Estimates, from a fitted model

compound | ML-estimated forbidden gap [eV]
Ni0.75Ag0.25CN is 2.11
CoO6ScSr3 is 2.30
Sr1.78La0.22FeSbO6 is 2.29
praseodymium yttrium aluminum sulfide PrY3Al6S15 is 2.84
DyClO4 is 6.49
thallium copper tungsten sulfide Tl0.2Cu1.8WS4 is 1.99
NaCo(OH)3·3H2O is 3.74
tetragonal MgOPY [P4/nmm] is 2.38
Nb0.3W0.7O3 is 3.15
CaTiO0.2S2.8 is 0.88
AgGa0.81Bi0.19Se2 is 1.44
Rb3RuSe3 is 1.21
NiO0.3S0.7 is 0.82
barium europium zirconium sulfide Ba0.15Eu0.85ZrS3 is 1.16
Ca5N6Ti2 is 2.29
Cs2(N3)I is 4.75
triclinic scandium nickel oxide Sc2Ni2O5 [P-1] is 3.20
potassium barium tin sulfide K6BaSn5S12 is 2.43
AlSiTe3 is 1.50
K0.9Cu0.1P is 1.45
NaAs0.97Yb0.03S2 is 2.12
InO6Nb0.15Sb0.85Sr2 is 3.98
Cd0.1In0.9Te0.06As0.94 is 0.53
Au2CaO16S4 is 2.47
copper indium gallium selenide CuIn0.56Ga0.44Se2 is 1.25
Si0.9CdSn0.1P2 is 2.14
praseodymium cadmium magnesium phosphide PrCd2.4Mg0.6P3 is 0.84
samarium erbium silver telluride Sm3Er2Ag5Te10 is 1.03
strontium antimonide SrSb is 0.45
thallium indium tin selenide Tl0.9In0.93Sn0.07Se2 is 1.57
GaC0.1N0.9 is 3.03
K4Hf3S15 is 2.56